Estimates for ideal, clean interfaces

Crystal	Functional	Remark	Work of separation [J/m²]
Fm-3m TbTe(100) on P63/mmc TaS2(0001)	surrogate r2SCAN+rVV10	-	1.34
Fm-3m SnF3(100) on Pnnm RuSb2(010)	surrogate r2SCAN+rVV10	-	0.6
Pm-3m YPd3(111) on Pbam Ca2SnO4(010)	surrogate r2SCAN+rVV10	this method failed a lab check: work of separation	2.12
P-3m1 PtTe2(0001) on Pbcn MgTe2O5(010)	surrogate r2SCAN+rVV10	this method failed a lab check: work of separation	0.35